Estimates, from a fitted model

# ML-estimated Debye temperature [kelvin]; ML-estimated highest zone-center phonon frequency [cm-1]; ML-estimated energy of formation [eV/atom]
As5BaCr3Ni3P2 | 315 367 -0.51
CrMnO4Ti | 537 683 -2.66
AlBr3H9N3 | 247 2903 -0.73
InPd2Cd | 221 176 -0.56
Zr0.95Rh0.05Br3.23 | 144 277 -1.60
Er4Al7Sb6 | 249 315 -0.59
Cu0.98Re0.02 | 337 260 0.04
In5Co2 | 278 235 -0.07
GaHf3HgSe12 | 187 280 -0.92
Ba2Fe4O9Re2Se4 | 254 688 -1.63
TmAgP2 | 302 331 -0.82
PbY3N | 312 394 -1.15
EuSn0.9Pr2.1 | 169 120 -0.55
Yb0.2Lu0.8Fe2 | 298 287 -0.15
IrNi3 (Pm-3n) | 389 271 0.00
Fe2Ir2O7 (Fd-3m) | 453 719 -1.22